Estimated by a model fitted to DFT

Q: What does ML-predicted r2SCAN+rVV10 give for tetragonal CdSiAs2 (101) covered by cubic Ba3SnO (100) (remark: this method failed a lab check: work of separation)?
A: The work of interfacial separation is 1.28 J/m².

Task: estimate the ML-predicted r2SCAN+rVV10 result for anti-ThCr2Si2-type Gd2BiO2 (101) covered by hexagonal Dy (0001).
Answer: work of interfacial separation 2.06 J/m²

Q: What does ML-predicted r2SCAN+rVV10 give for rhombohedral Al4C3 (0001) covered by hexagonal LaGa2 (10-11) (remark: this method failed a lab check: work of separation)?
A: The work of interfacial separation is 1.17 J/m².

Task: estimate the ML-predicted r2SCAN+rVV10 result for rhombohedral KTbS2 (10-14) covered by cubic CdS (110).
Answer: work of interfacial separation 0.6 J/m²